Estimates for ideal, clean interfaces

Calculations on Mg₃BN₃(101̄0) (P6₃/mmc) deposited on BN(110) (F4̄3m) with surrogate r²SCAN+rVV10 yield a work of separation of 1.24 J/m². Calculations on CaIn₂P₂(101̄0) (P6₃/mmc) deposited on CaI₂(0001) (P3̄m1) with surrogate r²SCAN+rVV10 yield a work of separation of 0.19 J/m². Calculations on Fm-3m Rh(100) on I4/mcm Co2B(211) with surrogate r²SCAN+rVV10 yield a work of separation of 4.94 J/m². With surrogate r²SCAN+rVV10, we obtain for ZnGeP₂(110) (I4̄2d) deposited on GdAlO₃(100) (Pnma) a work of separation of 1.47 J/m². With surrogate r²SCAN+rVV10, we obtain for P6/mmm LaCu2(10-10) on Fm-3m Ag(110) a work of separation of 2.66 J/m². Calculations on KMgH₃(110) (Pm3̄m) deposited on CuGaSe₂(110) (I4̄2d) with surrogate r²SCAN+rVV10 yield a work of separation of 1.06 J/m². Calculations on Fm-3m Pt(110) on Fd-3m Si(110) with surrogate r²SCAN+rVV10 (remark: this method failed a lab check: work of separation) yield a work of separation of 4.72 J/m². With surrogate r²SCAN+rVV10, we obtain for Y₂BiO₂(001) (I4/mmm) deposited on PtGe(001) (Pnma) a work of separation of 2.8 J/m². Calculations on TiRu(110) (Pm3̄m) deposited on Pd₂Ge(112̄1) (P6̄2m) with surrogate r²SCAN+rVV10 yield a work of separation of 3.76 J/m². With surrogate r²SCAN+rVV10, we obtain for Pa-3 PdSb2(110) on P3121 BeF2(10-11) (remark: this method failed a lab check: work of separation) a work of separation of 0.51 J/m². With surrogate r²SCAN+rVV10, we obtain for RbErO₂(101̄4) (R3̄m) deposited on CdSe(112̄0) (P6₃mc) a work of separation of 0.62 J/m². Calculations on TiAl(110) (P4/mmm) deposited on Cr₃Si(100) (Pm3̄n) with surrogate r²SCAN+rVV10 yield a work of separation of 3.77 J/m². With surrogate r²SCAN+rVV10, we obtain for the Ir(001)/Sn-terminated SrSnO₃(010) interface (remark: this method failed a lab check: a work of adhesion's change between two substrates) a work of separation of 2.39 J/m². Calculations on Pd(110) (Fm3̄m) deposited on BaSe₃(100) (P4̄2₁m) with surrogate r²SCAN+rVV10 (remark: this method failed a lab check: work of separation) yield a work of separation of 2.33 J/m². Calculations on Sb₂Te(0001) (P3̄m1) deposited on Os(0001) (P6₃/mmc) with surrogate r²SCAN+rVV10 yield a work of separation of 2.02 J/m². Calculations on Fd-3m PrMg2(100) on Fd-3m TiW(100) [bcc (100)] with surrogate r²SCAN+rVV10 yield a work of separation of 2.72 J/m².